compound, space group, theory, "m*_h,∥c [m_e]"
Ag₂Br₂ClLi, Cmc2₁, ML-r2SCAN+rVV10, 3.0